# Properties predicted by machine learning for materials that may not exist (not simulated directly)

Ca0.5Pb0.5HfO3/LaLuO3 heterojunction grown on La0.5Y0.5ScO3(001) | an ML model of a dielectric-dependent hybrid + spin-orbit coupling (remark: this method failed a lab check) | barrier height for holes going from Ca0.5Pb0.5HfO3 to LaLuO3: 0.6 eV
β-Al0.5In0.5GaO3/β-Al0.75In0.25GaO3 heterojunction grown on β-Al1.25In0.5Ga0.25O3(−201) | an ML model of a dielectric-dependent hybrid + spin-orbit coupling (remark: this method failed a lab check) | barrier height for holes going from β-Al0.5In0.5GaO3 to β-Al0.75In0.25GaO3: 0.3 eV
KTaO3/NaTa0.25Sb0.75O3 on Ba0.5Pb0.5Zr0.5Ti0.5O3(001) | an ML model of a dielectric-dependent hybrid + spin-orbit coupling (remark: this method failed a lab check) | barrier height for holes going from KTaO3 to NaTa0.25Sb0.75O3: 0.3 eV
SrZrO3/PbHf0.5Ti0.5O3 heterojunction grown on LSAT(001) | an ML model of a dielectric-dependent hybrid + spin-orbit coupling (remark: this method failed a lab check) | barrier height for holes going from SrZrO3 to PbHf0.5Ti0.5O3: -1.4 eV
β-AlGaO3/β-AlIn0.5Ga0.5O3 heterojunction grown on β-Ga2O3(001) | an ML model of a dielectric-dependent hybrid + spin-orbit coupling (remark: this method failed a lab check) | barrier height for holes going from β-AlGaO3 to β-AlIn0.5Ga0.5O3: -0.2 eV
β-Al1.25In0.25Ga0.5O3/β-AlIn0.25Ga0.75O3 heterojunction grown on β-In0.25Ga1.75O3(−201) | an ML model of a dielectric-dependent hybrid + spin-orbit coupling (remark: this method failed a lab check) | barrier height for holes going from β-Al1.25In0.25Ga0.5O3 to β-AlIn0.25Ga0.75O3: -0.1 eV
BaTi0.75Ge0.25O3/AgTaO3 heterojunction grown on LSAT(001) | an ML model of a dielectric-dependent hybrid + spin-orbit coupling (remark: this method failed a lab check) | barrier height for holes going from BaTi0.75Ge0.25O3 to AgTaO3: -0.5 eV
β-Ga2O3/β-Al1.5In0.5O3 heterojunction grown on β-In2O3(−201) | an ML model of a dielectric-dependent hybrid + spin-orbit coupling (remark: this method failed a lab check) | barrier height for holes going from β-Ga2O3 to β-Al1.5In0.5O3: 0.3 eV
LaScO3/PbZr0.5Hf0.5O3 on LaIn0.5Lu0.5O3(001) | an ML model of a dielectric-dependent hybrid + spin-orbit coupling (remark: this method failed a lab check) | barrier height for holes going from LaScO3 to PbZr0.5Hf0.5O3: -0.7 eV
β-Al0.25In0.25Ga1.5O3/β-In0.25Ga1.75O3 on β-Al0.75In0.5Ga0.75O3(010) | an ML model of a dielectric-dependent hybrid + spin-orbit coupling (remark: this method failed a lab check) | barrier height for holes going from β-Al0.25In0.25Ga1.5O3 to β-In0.25Ga1.75O3: 0.0 eV
β-Al1.25In0.5Ga0.25O3/β-AlIn0.5Ga0.5O3 heterojunction grown on β-In0.25Ga1.75O3(001) | an ML model of a dielectric-dependent hybrid + spin-orbit coupling (remark: this method failed a lab check) | barrier height for holes going from β-Al1.25In0.5Ga0.25O3 to β-AlIn0.5Ga0.5O3: -0.1 eV
β-In0.25Ga1.75O3/β-Al1.5In0.5O3 heterojunction grown on β-Al0.25In0.25Ga1.5O3(010) | an ML model of a dielectric-dependent hybrid + spin-orbit coupling (remark: this method failed a lab check) | barrier height for holes going from β-In0.25Ga1.75O3 to β-Al1.5In0.5O3: 0.2 eV
PbSn0.5Ti0.5O3/Ba0.5Pb0.5HfO3 heterojunction grown on PbHfO3(001) | an ML model of a dielectric-dependent hybrid + spin-orbit coupling (remark: this method failed a lab check) | barrier height for holes going from PbSn0.5Ti0.5O3 to Ba0.5Pb0.5HfO3: 0.2 eV
β-In0.25Ga1.75O3/β-Al1.25Ga0.75O3 on β-Al0.25In0.5Ga1.25O3(010) | an ML model of a dielectric-dependent hybrid + spin-orbit coupling (remark: this method failed a lab check) | barrier height for holes going from β-In0.25Ga1.75O3 to β-Al1.25Ga0.75O3: 0.0 eV
β-Al0.25In0.25Ga1.5O3/β-Al0.75Ga1.25O3 on β-Al0.25Ga1.75O3(010) | an ML model of a dielectric-dependent hybrid + spin-orbit coupling (remark: this method failed a lab check) | barrier height for holes going from β-Al0.25In0.25Ga1.5O3 to β-Al0.75Ga1.25O3: 0.0 eV
KTa0.5Nb0.5O3/Ca0.5Pb0.5Zr0.5Sn0.5O3 heterojunction grown on LaScO3(001) | an ML model of a dielectric-dependent hybrid + spin-orbit coupling (remark: this method failed a lab check) | barrier height for holes going from KTa0.5Nb0.5O3 to Ca0.5Pb0.5Zr0.5Sn0.5O3: -0.7 eV